Neural-network predictions for materials that may not exist (not calculations):

compound, symmetry, system, method, ionization potential [eV]
GaYN2, Pna21, (100) surface, ML-r2SCAN, 3.56
francium bismuth telluride (Fr2BiTe), "P-3m1, no. 164", (0001) slab, ML-r2SCAN+rVV10, 2.27
sodium nickel neptunium sulfide (Na2Ni2NpS4), "C2/m, no. 12", (311) slab, ML-r2SCAN+rVV10, 4.07
titanium tin oxide (TiSn6O8), "I-4, no. 82", (110) slab, ML-r2SCAN, 5.25
AuLaOSe, "P4bm, no. 100", (110) slab, ML-r2SCAN, 4.61
Ba3Sb2O8, R-3m, (01-12) surface, ML-r2SCAN, 5.78
trinickel bis(arsenate) (Ni3(AsO4)2), "Cmce, no. 64", (131) slab, ML-r2SCAN+U+rVV10, 7.10
magnesium hafnium sulfide (Mg6HfS8), "Fm-3m, no. 225", (110) slab, ML-r2SCAN, 5.74
MnCa2Ge2O7, "P-42_1m, no. 113", (101) slab, ML-r2SCAN, 4.35
double perovskite InLiK2F6, -, (211) slab, ML-r2SCAN, 7.88
ScP2Se, "P-1, no. 2", (20-1) slab, ML-r2SCAN+rVV10, 5.26
BaSrSi2Ag4Se8, "P-1, no. 2", (10-1) slab, ML-r2SCAN, 4.73
SnBAs4, "P4_2/mnm, no. 136", (101) slab, ML-r2SCAN+rVV10, 4.86
CaMnHgP2, P21/m, (11-1) surface, ML-r2SCAN, 4.14
strontium lead selenide (Sr3PbSe4), "Cmcm, no. 63", (010) slab, ML-r2SCAN+rVV10, 4.51
ThInCuSe2S, "Cmcm, no. 63", (010) slab, ML-r2SCAN+rVV10, 4.89
Ca2YbRuO6, P21/c, (10-4) surface, ML-r2SCAN, 5.18
CuMg2F6, P63, (11-21) surface, ML-r2SCAN, 7.40
rubidium copper vanadium sulfide (Rb2CuVS4), "Fddd, no. 70", (001) slab, ML-r2SCAN, 4.22
silver gallium aluminum sulfide (AgGaAl4S8), "C2, no. 5", (100) slab, ML-r2SCAN, 6.21
potassium lanthanum sulfide (KLaS2), "R-3m, no. 166", (0001) slab, ML-r2SCAN, 2.75
magnesium rubidium phosphate (RbMgPO4), "Pna2_1, no. 33", (010) slab, ML-r2SCAN, 5.63
SrGeP2O8, "C2/m, no. 12", (10-1) slab, ML-r2SCAN, 7.81
zinc monoselenide (ZnSe), "P6_3mc, no. 186", (11-20) slab, ML-r2SCAN+rVV10, 6.01